These calculated values have been blurred a little, so none is exact

When a nearest-neighbor Li_Mg–Ti_Mg pair in MgO [Fm-3m, cubic] is calculated with approximate HSE06, the binding energy (positive if they attract) (Li_Mg(-1) + Ti_Mg(0) → Li_Mg–Ti_Mg(-1)) is -0.23 eV.

We ran approximate HSE06 on a nearest-neighbor B_Be–B_Be pair in α-BeO and found that its binding energy (positive if they attract) (B_Be(-1) + B_Be(+1) → B_Be–B_Be(0)) is 2.35 eV.

We ran approximate r²SCAN on vacancy-mediated Co diffusion on the Ni sublattice in Ni [Fm-3m, cubic] (fcc) and found that its migration barrier (in all three dimensions) is 1.31 eV.

When a nearest-neighbor S_O–F_i pair in α-quartz SiO2 [P3221, trigonal] is calculated with approximate HSE06 (remark: S_O–F_i(+3) can rearrange into a lower defect; S_O–F_i(+3) may not be converged; the host may rearrange around S_O–F_i(+3); S_O(+2) may not be converged; the host may rearrange around S_O(+2); F_i(+1) can rearrange into a lower defect; F_i can rearrange into a lower defect), the binding energy (positive if they attract) (S_O(+2) + F_i(+1) → S_O–F_i(+3)) is 2.1 eV.

We ran approximate HSE06 on a nearest-neighbor Ge_La–N_O pair in hexagonal La2O3 (remark: Ge_La–N_O(+8) may not be converged; Ge_La–N_O(+6) may not be converged) and found that its transition level below conduction band (+8/+6) is 5.22 eV.

We ran approximate HSE06 on a nearest-neighbor La_Al–La_Al pair in sapphire (Al2O3) and found that its transition level above valence band (+1/0) is 1.92 eV.

We ran approximate HSE06 on a nearest-neighbor C_N–In_Ga pair in wurtzite GaN and found that its binding energy (positive if they attract) (C_N(-1) + In_Ga(0) → C_N–In_Ga(-1)) is 0.61 eV.

When a nearest-neighbor Ge_Zr–Y_Zr pair in m-ZrO2 is calculated with approximate HSE06, the transition level above valence band (-1/-3) is 3.57 eV.

When a nearest-neighbor Si_Ga–V_In pair in InGaZnO4 [P2/m, monoclinic] (ordered arrangement of the alloy atoms) is calculated with approximate HSE06 (remark: Si_Ga–v_In(+2) can rearrange into a lower defect; the host may rearrange around Si_Ga–v_In(+2); a lower state of Si_Ga–v_In(+2) may be missing; Si_Ga–v_In can rearrange into a lower defect; the host may rearrange around v_In(0)), the binding energy (positive if they attract) (Si_Ga(+1) + v_In(0) + h⁺ → Si_Ga–v_In(+2)) is 0.82 eV.

When Cr interstitial migration in HfO2 [Pca21, orthorhombic] (polar orthorhombic, q=0, unpaired electrons: 2) is calculated with approximate r²SCAN (remark: If the spin changes on the way, to 4 unpaired electrons, the barrier in r2SCAN could be as low as 1.75 eV; If the spin changes on the way, to 4 unpaired electrons, the barrier in HSE06 could be as low as 1.60 eV), the migration barrier (along [0 0 1]) is 2.35 eV.

When a nearest-neighbor Al_Hf–La_Zr pair in HfZrO4 [Pc, monoclinic] (ordered arrangement of the alloy atoms) is calculated with approximate HSE06 (remark: Al_Hf–La_Zr can rearrange into a lower defect), the binding energy (positive if they attract) (Fermi level at the conduction band's bottom) is -0.14 eV.

When a nearest-neighbor B_C–C_i pair in 4H-SiC [P63mc, hexagonal] is calculated with approximate HSE06, the binding energy (positive if they attract) (between neutral defects) is 2.45 eV.

When a nearest-neighbor S_Si–V_Si pair in Si-I is calculated with approximate HSE06, the transition level above valence band (+1/0) is 0.86 eV.

We ran approximate r²SCAN on vanadium migration by the interstitial mechanism in SrTiO3 [I4/mcm] (tetragonal, charge +5) and found that its migration barrier (in all three dimensions) is 2.71 eV.

We ran approximate HSE06 on a nearest-neighbor V_Si–H_i pair in beta-Si3N4 (remark: the host may rearrange around v_Si–H_i(+1); v_Si can rearrange into a lower defect) and found that its binding energy (positive if they attract) (Fermi level at the valence band's top) is 1.46 eV.

We ran approximate HSE06 on a nearest-neighbor Al_Si–B_Si pair in sinoite (Si2N2O) and found that its transition level above valence band (0/-1) is 1.06 eV.